Estimates, from a fitted model

For each compound: ML-estimated bulk modulus [GPa]; ML-estimated thermal conductivity [W/(cm K)]; ML-estimated temperature of fusion [K]; ML-estimated Young modulus [gigapascals]
Ba2H4WSe2O13 = 39 0.013 914 49.5
CsErH4 = 21 0.021 924 34.3
NaBiSi3O8 = 59 0.015 1284 89
K0.1Na0.9FeSe2O8 = 41 0.029 874 65
CaBe2V2O8 = 80 0.033 1427 119
Ni7Cu6Cd16 = 100 0.80 975 107
SrCo2O4 = 130 0.051 1757 145
V4H4BrO6N = 78 0.038 1273 105
C6BrOF4 = 11 0.016 521 12.2
GeSO4 = 21 0.040 639 38.5
Sr2CaAs2 = 38 0.019 1623 55
SmBiO3 = 80 0.013 1673 105
Hf4Si24 = 110 0.19 1337 178
YRu4Ge12 = 130 0.029 1405 175
K0.75Na1.25MgC2O6 = 59 0.024 1053 83
PRh3 = 240 0.16 1676 211
La0.9Gd0.1H1.9 = 63 0.20 1427 90
Dy9H6MnO3 (P21/m) = 90 0.020 1534 121
MnPtSc (P-62m) = 130 0.14 1857 133
Ca0.75Y0.25 = 23 0.30 1038 25.2
Na(RuSb3)4 = 100 0.022 1304 117
Ba2NiO2Mn2P2 = 73 0.028 1593 113
Ga2V = 110 0.054 1289 185
KIn(SnO3)2 = 120 0.059 1862 154
BaMg5S6 = 59 0.023 1830 87
EuMnGe3 (I4mm) = 64 0.047 1199 110
HfOs3 (Pm-3m) = 300 0.33 3140 368
Sr3Sn6Ni3SiO20 = 140 0.023 1912 163
RbCI3 = 10 0.0058 581 12.3
NdNb6 = 130 0.15 1903 90
Ba3Fe2(GeO4)3 = 90 0.029 1633 92
Ca3AlAs3 = 51 0.019 1648 78